Estimates, from a fitted model

# ML-estimated Debye temperature [kelvin]; ML-estimated volume per atom [Å³]; ML-estimated volume modulus [GPa]; ML-estimated formation enthalpy [eV/atom]; ML-estimated elastic modulus [GPa]
Dy0.5Pr0.5Sb12Ru4: 261 23.4 100 -0.35 126
CeNiB4: 609 10.35 190 -0.61 304
Mg₀.₂Sc₀.₈: 352 24.4 52 -0.11 74
Ta₀.₉₆₈₂V₀.₀₆₁₈O₂: 453 11.67 220 -2.87 238
SbSe2: 172 26.8 30 -0.21 35.4
Al7Sn2H9C2: 427 12.99 45 -0.09 74
YbMgNi₄: 324 14.03 130 -0.34 145
TlPd₂S₄: 196 20.8 39 -0.34 44.7